Estimates, from a fitted model

# ML-estimated thermal expansion coefficient α [10⁻⁶/K]; ML-estimated bulk modulus [GPa]
SmCr₆Si₆ (samarium chromium silicide) = 11.4, 143
Y₇AlO₁₂ (yttrium aluminum oxide) (C2/c) = 8.4, 151
Cr₂Si₃N₆ = 5.7, 211
K0.96Na0.04LuW2O8 = 10.0, 111
P63/mcm Na2Ni2SeS6 = 22.8, 30.7
Zn2Sb = 19.7, 52
Rh6AlGeN4 = 8.4, 249
Zn₂ZrSi₂S₂O₁₄ = 6.2, 85